Estimates for ideal, clean interfaces

Compound & Theory & Remark & W$_{sep}$ [J/m²] \\
\hline
cubic NiMnSb(111) with a hexagonal Ti$_3$Se$_4$(11$\bar{2}$0) overlayer & ML-predicted r2SCAN+rVV10 & - & 1.38 \\
Pt(001)–V$_2$C(110) interface & ML-predicted r2SCAN+rVV10 & this method has passed no lab check, and failed one on pairs that react & 5.3 \\
Ca(001)–VC(110) interface & ML-predicted r2SCAN+rVV10 & this method has passed no lab check, and failed one on pairs that react & 2.94 \\
orthorhombic Zn$_2$SnO$_4$(100) [spinel (110)] with a cubic Xe(110) overlayer & ML-predicted r2SCAN+rVV10 & - & 0.28 \\
monoclinic Bi$_2$In$_4$S$_9$(100) with a cubic ScPt$_3$(110) overlayer & ML-predicted r2SCAN+rVV10 & this method failed a lab check: work of separation & 1.44 \\
Pm-3m Mg3NF3(100) on F-43m InSb(100) & ML-predicted r2SCAN+rVV10 & - & 0.52 \\
tetragonal Ti$_4$O$_5$(101) with a hexagonal RhTe(10$\bar{1}$1) overlayer & ML-predicted r2SCAN+rVV10 & - & 3.31 \\
trigonal SiO$_2$(10$\bar{1}$1) with a cubic Mo(100) overlayer & ML-predicted r2SCAN+rVV10 & this method failed a lab check: work of separation & 2.77 \\
cubic NaBr(110) with a cubic Au(110) overlayer & ML-predicted r2SCAN+rVV10 & this method failed a lab check: work of separation & 0.59 \\
hexagonal La(0001) with a cubic VIr$_3$(110) overlayer & ML-predicted r2SCAN+rVV10 & - & 4.44 \\
W(111) (Im$\bar{3}$m) with a hexagonal Co(10$\bar{1}$0) overlayer & ML-predicted r2SCAN+rVV10 & - & 5.94 \\
Pm-3m LaSn3(100) on P63/mmc InSe(0001) & ML-predicted r2SCAN+rVV10 & this method failed a lab check: work of separation & 0.69 \\
Pd(111)–LaGaO$_3$(010) interface & ML-predicted r2SCAN+rVV10 & this method failed a lab check: a work of adhesion's change between two substrates & 1.95 \\
cubic Pd$_3$Sn(100) with an orthorhombic SrNbO$_3$(010) overlayer & ML-predicted r2SCAN+rVV10 & - & 2.76 \\
orthorhombic V$_2$C(110) with a tetragonal TiAl$_3$(112) overlayer & ML-predicted r2SCAN+rVV10 & - & 3.74 \\
rhombohedral Ni$_3$C(10$\bar{1}$4) with a cubic LaZn(110) overlayer & ML-predicted r2SCAN+rVV10 & - & 3.5 \\
cubic SrHg(110) with a cubic TbZn(110) overlayer & ML-predicted r2SCAN+rVV10 & - & 1.59 \\
cubic Cu$_3$Au(111) with a hexagonal Ti$_3$SiC$_2$(0001) overlayer & ML-predicted r2SCAN+rVV10 & - & 4.09 \\
P3121 IrGe4(10-11) on Cc Cu2GeS3(010) & ML-predicted r2SCAN+rVV10 & this method failed a lab check: work of separation & 0.95 \\
Pnma BiCuS2(100) on R-3m KLaO2(10-14) & ML-predicted r2SCAN+rVV10 & - & 0.7 \\
cubic LaPb$_3$(100) with a hexagonal Ti$_5$Si$_3$(10$\bar{1}$0) overlayer & ML-predicted r2SCAN+rVV10 & - & 2.36 \\
orthorhombic Mo$_2$C(101) with an orthorhombic WTe$_2$(001) overlayer & ML-predicted r2SCAN+rVV10 & - & 1.7 \\
P63/mmc Ti2GaN(10-11) on R32 Ni3Se2(10-11) & ML-predicted r2SCAN+rVV10 & - & 2.04 \\
orthorhombic CuSe$_2$(010) with a cubic LaS(100) overlayer & ML-predicted r2SCAN+rVV10 & - & 1.96 \\